Predictions of a model fitted to DFT for materials that may not exist (not first-principles results)

At the ML-r²SCAN level, ThSiC$_{2}$ [Cmce, no. 64] shows a formation energy per atom of -0.4 eV per atom. According to ML-r²SCAN, SrLa6Mn5 [Cmmm] has a formation energy per atom of 0.1 eV per atom. According to ML-r²SCAN, Y12Co35AuSi24 [Cmmm] has a formation energy per atom of -0.6 eV per atom. At the ML-r²SCAN level, alpha-manganese thiogallate shows a formation energy per atom of -0.9 eV per atom. According to ML-r²SCAN, Tc$_{10}$Ge$_{9}$Mo$_{5}$ [Pmma, no. 51] has a formation energy per atom of -0.1 eV per atom. According to ML-HSE06, Bi$_{5}$CsSe$_{8}$ [P-4m2, no. 115] has a formation energy per atom of -0.5 eV per atom. At the ML-r2SCAN0 level, Cs8Rb2Pb7Au3 [P-1] shows a formation energy per atom of -0.4 eV per atom. According to ML-r²SCAN, TlGe$_{2}$PTe$_{4}$ [Cmmm, no. 65] has a formation energy per atom of 0.0 eV per atom.